Formula, Theory, Remark, Interface separation energy [J/m2]
Im-3m K(110) on Ibam Ba2ZnSb2(010), ML-r2SCAN+rVV10, this method failed a lab check, 0.4
orthorhombic YSi(001)/tetragonal BaZrN2(001), ML-r2SCAN+rVV10, this method failed a lab check, 1.0
SnSe(010) [Cmcm]/cubic GaP(100), ML-r2SCAN+rVV10, this method failed a lab check, 0.7
B1 NdSb(100)/NaCl-type InTe(100), ML-r2SCAN+rVV10, this method failed a lab check, 0.8
monoclinic NbSe3(10-1)/monoclinic Ga2O3(100), ML-r2SCAN+rVV10, this method failed a lab check, 0.3
Fm-3m YP(100) on Fd-3m MgAl2O4(110), ML-r2SCAN+rVV10, this method failed a lab check, 1.1
cubic V3Sb(111)/tetragonal KAlF4(102), ML-r2SCAN+rVV10, this method failed a lab check, 0.8
rhombohedral PdCoO2(0001)/tetragonal Sn(101), ML-r2SCAN+rVV10, this method failed a lab check, 3.8
anosovite-type Ta3N5(110)/orthorhombic perovskite GdGaO3(100), ML-r2SCAN+rVV10, this method failed a lab check, 1.9
"tetragonal TaO2(110)/CrVO4-type InVO4(112), lattice match 3", ML-r2SCAN+rVV10, this method failed a lab check, 1.8
tetragonal HgI2(001)/cubic ZnAl2O4(100), ML-r2SCAN+rVV10, this method failed a lab check, 0.5
L12 NbRh3(100)/rhombohedral Bi2Te3(0001), ML-r2SCAN+rVV10, this method failed a lab check, 2.4
orthorhombic Ag3PS4(010)/tetragonal PbTiO3(100), ML-r2SCAN+rVV10, this method failed a lab check, 0.5
Fm-3m Ca(110) on I-43d Bi4Si3O12(110), ML-r2SCAN+rVV10, this method failed a lab check, 3.5
"cubic CsH(110)/CaF2-type NiSi2(110), lattice match 3", ML-r2SCAN+rVV10, this method failed a lab check, 0.7
palmierite-type Ba3V2O8(0001)/orthorhombic SrCaSn(001), ML-r2SCAN+rVV10, this method failed a lab check, 0.8
body-centered cubic Na(110)/trigonal Sb2Te(0001), ML-r2SCAN+rVV10, this method failed a lab check, 0.8
"cubic HoTl(100)/tetragonal AlInAs2(100) [zincblende (110)], lattice match 3", ML-r2SCAN+rVV10, this method failed a lab check, 2.4
monoclinic ZrTe3(001)/cubic La2O3(110), ML-r2SCAN+rVV10, this method failed a lab check, 0.4
P63/mmc Ho(10-10) on Fm-3m Rb2Te(111), ML-r2SCAN+rVV10, this method failed a lab check, 0.5
tetragonal Mo5Si3(100)/orthorhombic ScAlN2(010) [wurtzite (10-10)], ML-r2SCAN+rVV10, this method failed a lab check, 2.7
ζ-Fe2N-type W2C(010)/trigonal BaMg2As2(0001), ML-r2SCAN+rVV10, this method failed a lab check, 2.3
face-centered cubic Al(111)/rhombohedral LiNbO3(11-20), ML-r2SCAN+rVV10, this method failed a lab check, 1.2
hexagonal Co(0001)/trigonal PtSe2(0001), ML-r2SCAN+rVV10, this method failed a lab check, 1.5
rhombohedral SrZrN2(10-14)/tetragonal Cu2HgSiTe4(110), ML-r2SCAN+rVV10, this method failed a lab check, 0.9
rhombohedral CdCN2(11-20)/tetragonal AlInP2(100) [zincblende (110)], ML-r2SCAN+rVV10, this method failed a lab check, 1.2
cubic CdSe(110)/t-ZrO2(001), ML-r2SCAN+rVV10, this method failed a lab check, 0.5
PuBr3-type DyCl3(001)/hexagonal WSe2(0001), ML-r2SCAN+rVV10, this method failed a lab check, 0.2
Fm-3m ScSb(100) on R-3m Bi2Se3(0001), ML-r2SCAN+rVV10, this method failed a lab check, 0.4
face-centered cubic Pt(111)/orthorhombic Cr3C2(001), ML-r2SCAN+rVV10, this method failed a lab check, 5.3
"tetragonal SrNb4O6(001)/cubic GaAs(100), lattice match 2", ML-r2SCAN+rVV10, this method failed a lab check, 1.1
cubic AcH2(111)/cubic InP(111)B, ML-r2SCAN+rVV10, this method failed a lab check, 2.0